Surrogate-model predictions

A complex of arsenic in place of one gallium atom and a calcium atom occupying a gallium site in zinc-blende GaAs was studied in ML-HSE06 (remark: shallow levels aren't counted), where its depth of the 0/-1 level below the CBM equals 0.27 eV.
Within ML-estimated HSE06, the O vacancy beside Cl on the O site in rutile TiO2 (remark: shallow levels aren't counted) is found to have a ε(+5/+3) measured down from the conduction band edge of 2.97 eV.